Approximate values from a learned model for real and hypothetical materials (not calculations):

| crystal | symmetry | functional | elastic constant (C11) [GPa] |
|---|---|---|---|
| VRuCr3 | Cmcm, no. 63 | ML-r²SCAN | 281 |
| Pu2Br5 | P21/m, no. 11 | ML-r²SCAN+rVV10 | 41 |
| RbVO(SeO4)2 | P212121, no. 19 | ML-r²SCAN | 61 |
| Li2Sn(IO3)6 | R-3, no. 148 | ML-r²SCAN | 72 |
| V2Cu3 | I4/mmm, no. 139 | ML-r²SCAN | 221 |
| Sr3Mg2P4 | C2/m | ML-r²SCAN | 99 |
| BaCaEuMg6 | F-43m | ML-r²SCAN | 48 |
| Al4(P2O6)3 | C2/c, no. 15 | ML-r²SCAN+rVV10 | 192 |
| Na3ZrV2Se6 | C2/m | ML-r²SCAN+rVV10 and r²SCAN | 97 |
| LiIO4 | P21/c | ML-r²SCAN | 53 |
| BaAs2F8 | C2/m, no. 12 | ML-r²SCAN+rVV10 | 63 |
| Tl2Se2O5 | P1 | ML-r²SCAN | 37 |